formula; space group; case; theory; remark; VBM depth below vacuum [eV]
PdPr2BaO5(100); P4/mbm, #127; -; ML-r²SCAN; 4f levels left out; 3.12
Gd3CO5N(110); Cmc21, #36; -; ML-r²SCAN; -; 5.36
PdSr2H4(20-1); P21/m, #11; -; ML-r²SCAN+rVV10; -; 3.18
AuSiAs(01-12); R3m, #160; -; ML-r²SCAN; -; 5.60
Y2O4(11-1); C2/m, #12; -; ML-r²SCAN; -; 5.49
ZrCa2O4(100); C2/m, #12; -; ML-r²SCAN; -; 4.86
SrON(11-1); C2/m, #12; -; ML-r²SCAN; -; 4.42
V2HgTeO8(100); P-4n2, #118; -; ML-r²SCAN; -; 7.87
ZnSc4Zr10SrSeO27(010); Cmc21, #36; -; ML-r²SCAN; -; 6.09
TiTl4O4(20-1); C2, #5; -; ML-r²SCAN+rVV10; -; 4.99
TaLi3Sb8O16(011); C222, #21; -; ML-r²SCAN+rVV10; -; 5.66
Ag4V2AsPO12(101); P-4m2, #115; -; ML-r²SCAN; -; 6.10
CuGa2AsSe2; I-4m2; (110) surface; ML-r²SCAN+rVV10; -; 5.06
GeAs2; P-421m; (001) surface; ML-r²SCAN; -; 5.46
BeSiO3(011); Cmcm, #63; -; ML-r²SCAN; -; 7.86
V2O5 (divanadium pentoxide); P63/mmc, #194; (10-10) slab; ML-r²SCAN; -; 8.66
GaScAg2S4(110); Imma, #74; -; ML-r²SCAN; -; 5.62
InZnAgSe3(110); I-42d, #122; -; ML-r²SCAN+rVV10; -; 5.86
RbSrBr3; Pm-3m; (211) surface; ML-r²SCAN+rVV10; -; 6.28
CaLiTeI(001); Pmma, #51; -; ML-r²SCAN+rVV10; -; 5.75
In3AuO6(001); C2/m, #12; -; ML-r²SCAN; -; 7.01
TcBiO4H2(100); P21/c, #14; -; ML-r²SCAN+rVV10; -; 4.70
BeLiKCl4(110); P1, #1; -; ML-r²SCAN; -; 7.33
YKS2(10-14); R-3m, #166; -; ML-r²SCAN+rVV10; -; 5.03
BeZn2MgTe4(114); I-4, #82; -; ML-r²SCAN; -; 5.57
BeMgTe2(10-10); P63mc, #186; -; ML-r²SCAN+rVV10; -; 5.69
AlCaON(10-10); P3m1, #156; -; ML-r²SCAN+U+rVV10; -; 3.87
GaAg2RbCs2S4(011); P21/c, #14; -; ML-r²SCAN+rVV10; -; 3.84
C26H20N6(001); P-1, #2; -; ML-r²SCAN; -; 5.11
BeCN2(10-17); R-3m, #166; -; ML-r²SCAN; -; 5.86
LiAc2AgTe4; P-1; (31-1) surface; ML-r²SCAN; -; 4.97
InZn2AgTe4(102); I-42m, #121; -; ML-r²SCAN+rVV10; -; 5.32